A fitted model's guesses (not simulated directly):

Task: estimate the ML-hybrid DFT (HSE06) result for cubic Rb₂LiAmCl₆ [Fm3̄m, no. 225].
Answer: estimated energy gap 2.92 eV

Q: What does ML-DD-r²SCANH with spin-orbit coupling give for orthorhombic SrCaZr₂O₆ [Cmmm, no. 65]?
A: The estimated energy gap is 5.98 eV.

Task: estimate the ML-hybrid DFT (HSE06) result for tetragonal Nd₄BiNS₂ [I4mm, no. 107] (remark: 4f levels left out).
Answer: estimated energy gap 0.00 eV

Task: estimate the ML-hybrid DFT (HSE06) result for monoclinic MgMnBi₂F₁₂ [C2/m, no. 12].
Answer: estimated energy gap 3.50 eV

Task: estimate the ML-GW (G₀W₀@r²SCAN) result for Sr3W2O9 [R-3c].
Answer: estimated energy gap 5.70 eV

Task: estimate the ML-HSEsol result for hexagonal Nd₁₂CuAg₃Ge₄S₂₈ [P6₃, no. 173] (remark: 4f levels left out).
Answer: estimated energy gap 2.51 eV

Q: What does ML-hybrid DFT (HSE06) give for tetragonal Ag₃SbTe₄ [I4̄2m, no. 121]?
A: The estimated energy gap is 0.06 eV.

Q: What does ML-hybrid DFT (HSE06) give for Cs4HBrCl2 [P2/m]?
A: The estimated energy gap is 4.28 eV.

Task: estimate the ML-hybrid DFT (HSE06) result for tetragonal CuIrTaO₆ [P4₂nm, no. 102].
Answer: estimated energy gap 1.11 eV

Task: estimate the ML-hybrid DFT (HSE06) result for tetragonal Zr₂Ti₂Si₆AsN [I4̄m2, no. 119].
Answer: estimated energy gap 0.00 eV

Q: What does ML-hybrid DFT (HSE06) give for triclinic LaY₃MgZn₃F₂₀ [P1, no. 1]?
A: The estimated energy gap is 7.91 eV.

Q: What does ML-DD-r²SCANH with spin-orbit coupling give for monoclinic Ba₄Si₄O₁₁ [P2₁, no. 4]?
A: The estimated energy gap is 5.69 eV.

Task: estimate the ML-hybrid DFT (HSE06) result for monoclinic CoCr(PO₄)₂ [P2₁/m, no. 11].
Answer: estimated energy gap 2.30 eV

Q: What does ML-hybrid DFT (HSE06) give for CuLaI [P-1]?
A: The estimated energy gap is 0.00 eV.

Q: What does ML-hybrid DFT (HSE06) give for SnTaTe2 [P4/m]?
A: The estimated energy gap is 0.00 eV.

Task: estimate the ML-hybrid DFT (HSE06) result for triclinic Ba₄Si₇Sn₃W₁₄O₅₂ [P1̄, no. 2].
Answer: estimated energy gap 1.62 eV

Task: estimate the ML-hybrid DFT (HSE06) result for trigonal BaCdZnAsP [P3m1, no. 156].
Answer: estimated energy gap 1.01 eV

Task: estimate the ML-hybrid DFT (HSE06) result for tetragonal K₂TlCuCl₅ [P4/mmm, no. 123].
Answer: estimated energy gap 1.12 eV

Q: What does ML-hybrid DFT (HSE06) give for monoclinic Na₂NiSi₃O₈ [P2₁, no. 4]?
A: The estimated energy gap is 5.24 eV.

Task: estimate the ML-G0W0 with spin-orbit coupling result for triclinic Rb₂ZnSiF₈ [P1̄, no. 2].
Answer: estimated energy gap 10.42 eV

Q: What does ML-hybrid DFT (HSE06) give for cubic Sr₄TiSn₃F₂₄ [Fm3̄m, no. 225]?
A: The estimated energy gap is 6.87 eV.

Task: estimate the ML-hybrid DFT (HSE06) result for Na3GaO3 [C2/m].
Answer: estimated energy gap 4.16 eV

Q: What does ML-hybrid DFT (HSE06) give for monoclinic NaGa₄N₄H [P2₁/c, no. 14]?
A: The estimated energy gap is 2.88 eV.

Q: What does ML-hybrid DFT (HSE06) give for orthorhombic NaLiCdBr₄ [Imma, no. 74]?
A: The estimated energy gap is 4.10 eV.